Surrogate-model predictions

At the estimated HSE06 level, H migration by the interstitial mechanism in BAs in F-43m (zinc-blende, charge -1) shows an activation energy for migration of 1.02 eV.